Estimates for ideal, clean interfaces

| formula | functional | remark | work of separation [J/m²] |
|---|---|---|---|
| Rh (111) on top of tugarinovite-type MoO2 (−101) | ML-r²SCAN+rVV10 | this method has passed no lab check, and failed one on pairs that react | 1.9 |
| Tl (0001) on top of orthorhombic perovskite-type CaTiO3 (100) | ML-r²SCAN+rVV10 | this method failed a lab check: a work of adhesion's change between two substrates | 0.5 |
| C2/m Pt3Si(11-1) on Fm-3m Ni(111) | ML-r²SCAN+rVV10 | - | 3.9 |
| Rh (111) on NbIr (101) | ML-r²SCAN+rVV10 | - | 5.1 |
| Cu (110) on tetragonal ZrO2 (100) | ML-r²SCAN+rVV10 | this method failed a lab check: work of separation | 1.9 |
| SnO2 (100) on KDyS2 (10-11) | ML-r²SCAN+rVV10 | - | 0.7 |
| LaB6 (111) on Ca2SnO4 (010) | ML-r²SCAN+rVV10 | this method failed a lab check: work of separation | 2 |
| Na (110) on KPrTe2 (0001) | ML-r²SCAN+rVV10 | this method failed a lab check: work of separation | 0.3 |